Machine-learning estimates, not calculations

Within ML-r2SCAN+rVV10, a hexagonal YCu$_5$(11$\bar{2}$1)/NaCl-type NaI(110) stack (remark: this method failed a lab check: work of separation) is found to have a work of separation of 0.62 J m-2.
a β-DyH$_2$(111)/hexagonal GaN(10$\bar{1}$0) stack was studied in ML-r2SCAN+rVV10 (remark: this method failed a lab check: work of separation), where its work of separation equals 2 J m-2.
Ce(111) on V-ended V3Si(001) (A15 structure) was studied in ML-r2SCAN+rVV10 (remark: this method has passed no lab check, and failed one on pairs that react), where its work of separation equals 3.17 J m-2.
Within ML-r2SCAN+rVV10, Pnma Ni2Si(001) on I41/amd Sn(100) is found to have a work of separation of 2.42 J m-2.
Within ML-r2SCAN+rVV10, Pm-3m MgAg(100) on Pnnm PtGe2(110) is found to have a work of separation of 1.83 J m-2.
Sn(100) on TiO2-ended BaTiO3(001) (cubic perovskite structure) was studied in ML-r2SCAN+rVV10 (remark: this method failed a lab check: a work of adhesion's change between two substrates), where its work of separation equals 0.75 J m-2.
Within ML-r2SCAN+rVV10, a WC-type ZrTe(10$\bar{1}$1)/MAX-phase Zr$_2$InN(10$\bar{1}$0) stack is found to have a work of separation of 1.34 J m-2.
a cubic ErSb(100)/orthorhombic Pd$_3$S(110) stack was studied in ML-r2SCAN+rVV10, where its work of separation equals 2.24 J m-2.